Estimates, from a fitted model

# ML-estimated indentation hardness [GPa]; ML-estimated Debye temperature [K]
Ni₂PB₄ 15.2 700
Zr₀.₆Y₀.₄O₁.₉₂₆ 11.5 580
TmMn2Ge2 4.21 320
Ru₀.₈₅Ir₀.₁₅S₁.₉ 16.1 500
HfZrMoC3 21.1 620
Ti₀.₄Tb₀.₃₉₂Y₀.₀₀₈Cr₀.₂ 2.56 230
Hf₅Si₄ 12.1 370
PrEuCuSe₃ (Pnma, orthorhombic) 1.95 220
Ca₃.₄₄Y₀.₅₆Bi₃ 1.80 190
Pt₀.₉₇Au₀.₀₃ 0.85 240
LaBIr₃ 6.5 260
CoSbTe 7.1 330
SbBrCl₈O (P2₁/c, monoclinic) 0.73 130
Al₃Rh₂NiAuHf₂ 8.6 310
Mg(Se2Ni3)2 3.21 300
In₅Y₃O₁₂ (Ia3̄d, cubic) 10.1 460